Estimates from a network trained on simulations (not simulated directly):

formula & method & remark & result \\
\hline
a-Nb0.8Be0.2O2.2–InAlAs2 interface & ML-r2SCAN with hybrid band edges & a learned potential made the glass; this method failed a lab check & conduction-edge offset (Nb0.8Be0.2O2.2 relative to InAlAs2) 0.40 eV \\
amorphous Al0.8Si0.2O1.37N0.15 on 4H-SiC & ML-r2SCAN with hybrid band edges & a learned potential made the glass; this method failed a lab check & conduction-edge offset (Al0.8Si0.2O1.37N0.15 relative to 4H-SiC) 1.18 eV \\
a-Zn2Al2O5–4H-SiC interface & ML-r2SCAN with hybrid band edges & a learned potential made the glass; this method failed a lab check & conduction-edge offset (Zn2Al2O5 relative to 4H-SiC) -0.52 eV \\
a-Ti0.9Sc0.1O1.95–4H-SiC interface & ML-r2SCAN with hybrid band edges & a learned potential made the glass; this method failed a lab check & conduction-edge offset (Ti0.9Sc0.1O1.95 relative to 4H-SiC) -0.40 eV \\
a-Sc0.6Ga0.4O1.5–MoS2 monolayer interface & ML-r2SCAN with hybrid band edges & a learned potential made the glass; this method failed a lab check & conduction-edge offset (Sc0.6Ga0.4O1.5 relative to MoS2) 2.00 eV \\
a-Ga0.9Pr0.1O1.09N0.27–GaN interface & ML-r2SCAN with hybrid band edges & a learned potential made the glass; this method failed a lab check; 4f levels left out & conduction-edge offset (Ga0.9Pr0.1O1.09N0.27 relative to GaN) 0.39 eV \\
a-Y0.8Al0.2O1.5–GaN interface & ML-r2SCAN with hybrid band edges & a learned potential made the glass; this method failed a lab check & conduction-edge offset (Y0.8Al0.2O1.5 relative to GaN) 1.60 eV \\
a-BPO4–GaAs interface & ML-r2SCAN with hybrid band edges & a learned potential made the glass; this method failed a lab check & conduction-edge offset (BPO4 relative to GaAs) 4.18 eV \\
a-Al0.6Ta0.4O1.9–Si interface & ML-r2SCAN with hybrid band edges & a learned potential made the glass; this method failed a lab check & conduction-edge offset (Al0.6Ta0.4O1.9 relative to Si) 1.02 eV \\
a-Pr0.9Sc0.1O1.5–Si interface & ML-r2SCAN with hybrid band edges & a learned potential made the glass; this method failed a lab check; 4f levels left out & conduction-edge offset (Pr0.9Sc0.1O1.5 relative to Si) 1.68 eV \\
a-Sb2O5–Ge interface & ML-r2SCAN with hybrid band edges & a learned potential made the glass; this method failed a lab check & conduction-edge offset (Sb2O5 relative to Ge) -0.12 eV \\
amorphous Si0.8Ta0.2O2.1 on GaSb & ML-r2SCAN with hybrid band edges & a learned potential made the glass; this method failed a lab check & conduction-edge offset (Si0.8Ta0.2O2.1 relative to GaSb) 2.74 eV \\
a-Sc0.7B0.3O0.91N0.39–WS2 monolayer interface & ML-r2SCAN with hybrid band edges & a learned potential made the glass; this method failed a lab check & conduction-edge offset (Sc0.7B0.3O0.91N0.39 relative to WS2) 2.08 eV \\
a-Dy0.7La0.3O1.5–InGaAs2 interface & ML-r2SCAN with hybrid band edges & a learned potential made the glass; this method failed a lab check; 4f levels left out & conduction-edge offset (Dy0.7La0.3O1.5 relative to InGaAs2) 2.56 eV \\
a-Hf0.6Lu0.4O1.31N0.33–GaAs interface & ML-r2SCAN with hybrid band edges & a learned potential made the glass; this method failed a lab check & conduction-edge offset (Hf0.6Lu0.4O1.31N0.33 relative to GaAs) 1.72 eV \\
a-Al0.6Si0.4Se1.7–GaN interface & ML-r2SCAN with hybrid band edges & a learned potential made the glass; this method failed a lab check & conduction-edge offset (Al0.6Si0.4Se1.7 relative to GaN) 1.86 eV \\